Calculated results with some random noise added

| crystal | symmetry | system | method | binding energy (positive if they attract) (between neutral defects) [eV] |
|---|---|---|---|---|
| monoclinic HfO2 | P21/c | Sn on Hf's site next to Ti on Hf's site | approximate hybrid DFT (HSE06) | -0.19 |